Machine-learning estimates, not calculations

Within ML-HSE06, F at a site normally held by N immediately neighbouring one O atom in an interstitial position in α-GaN is found to have a binding energy at E_F = mid-gap of 2.29 eV.
An interstitial O atom in the first coordination shell of substitutional P on the In site in InGaZnO4 (space group P2/m) (an ordered alloy) was studied in ML-predicted HSE06, where its binding energy (positive if they attract) (P_In(+2) + O_i(0) → P_In–O_i(+2)) equals 0.45 eV.
Within ML-predicted HSE06, Si on the O sublattice and a vacancy on the O sublattice side by side in ferroelectric orthorhombic HfO2 is found to have a binding energy of the neutral pair of 3.3 eV.
Ba in place of one Ga atom paired with N substituting for P in cubic GaP was studied in estimated HSE06, where its fixed-charge binding energy for Ba_Ga(-1) + N_P(0) → Ba_Ga–N_P(-1) equals 0.93 eV.
Aluminum on the carbon site paired with a copper atom at an interstitial site in diamond was studied in ML-predicted HSE06, where its charge-neutral pair binding energy equals 4.29 eV.
Within ML-predicted HSE06, a complex of Si at a S site and a Li interstitial in bulk 2H-WS2 is found to have a binding energy (positive if they attract) (Si_S(0) + Li_i(+1) → Si_S–Li_i(+1)) of 0.25 eV.
The Re-on-W substitution immediately neighbouring one Br atom in place of a host Se atom in bulk 2H-WSe2 was studied in ML-predicted HSE06, where its energy gain upon Br_Se(+1) + Re_W(-1) → Br_Se–Re_W(0) equals 0.55 eV.
The nearest-neighbour pair of Ta at a site normally held by B and a single C atom replacing N in cubic BN was studied in ML-predicted HSE06, where its fixed-charge binding energy for C_N(-1) + Ta_B(+1) → C_N–Ta_B(0) equals 1.14 eV.
Within surrogate HSE06, a nearest-neighbor pair of an extra, interstitial Co atom and La at an Al site in corundum (Al2O3) is found to have an association energy for La_Al(0) + Co_i(-1) + e⁻ → La_Al–Co_i(-2) of 0.65 eV.
Within ML-predicted HSE06, a complex of a Ca_Be substitution and a H atom at an interstitial site in wurtzite BeO is found to have a binding energy of the complex formed via Ca_Be(0) + H_i(-1) → Ca_Be–H_i(-1) of 0.52 eV.
Within surrogate HSE06, Ga on Si's site next to S on Si's site in zinc-blende SiGe (an ordered alloy) is found to have a binding energy associated with Ga_Si(-1) + S_Si(+2) → Ga_Si–S_Si(+1) of 0.63 eV.
Within ML-estimated HSE06, the nearest-neighbour configuration of a single H interstitial and a single W atom replacing Al in 2H-AlN is found to have an energy lowering upon pairing, W_Al(0) + H_i(+1) → W_Al–H_i(+1) of 2.14 eV.
N on O's site next to interstitial K in rhombohedral LaAlO3 was studied in surrogate HSE06, where its fixed-charge binding energy (q = +5) equals -0.31 eV.
Within estimated HSE06, the nearest-neighbour pair of one Ge atom in place of a host In atom and the Be interstitial in zinc-blende InP is found to have a binding energy of the pair in charge state +3 of -0.67 eV.
A nearest-neighbor pair of a Na atom occupying a Hf site and B at a Hf site in Hf0.5Zr0.5O2 in hafnia's polar orthorhombic form, with Hf and Zr in alternate (001) planes was studied in ML-estimated HSE06, where its energy released by the reaction B_Hf(-1) + Na_Hf(-3) → B_Hf–Na_Hf(-4) equals 0.26 eV.
Substitutional C on the Mg site in the first coordination shell of a single K interstitial in rock-salt MgO was studied in ML-HSE06, where its binding energy (positive if they attract) (C_Mg(-3) + K_i(+1) → C_Mg–K_i(-2)) equals 2.49 eV.